{"compound": "rhombohedral HgIn(011̄2)/cubic InP(111)B interface", "method": "ML-r²SCAN+rVV10", "remark": "this method failed a lab check", "W_sep [J m-2]": 1.16}
{"compound": "CsScTeSe", "space_group": "P6₃mc, no. 186", "method": "ML-r²SCAN+rVV10", "remark": "without LO-TO splitting", "highest Γ-point phonon frequency [1/cm]": 257}
{"compound": "Mn₂Nb₃VO₁₂", "space_group": "Cc, no. 9", "method": "ML-r²SCAN+U", "me* [m₀]": 8.1}
{"compound": "Ir", "space_group": "Fm3̄m, no. 225", "system": "dilute solid solution of chromium", "method": "ML-DFT-r2SCAN", "enthalpy of solution from the pure element [eV]": -0.88}
{"compound": "V3Pt on InAlP2(110)", "method": "ML-DFT-r2SCAN", "interfacial energy per unit area (γ_int) [J m-2]": 0.81}
{"compound": "Fe₅₁Ta₂₈P₂₁ metallic glass", "method": "ML-DFT-r2SCAN", "remark": "a learned potential made the glass", "mass per unit volume [g/cm3]": 10.66}
{"compound": "LaPSe", "space_group": "Pnma, no. 62", "method": "ML-r²SCAN+rVV10", "mh* [m₀]": 0.91}
{"compound": "ScGa on CdSe(0001)", "method": "ML-DFT-r2SCAN", "interfacial energy per unit area (γ_int) [J m-2]": -1.26}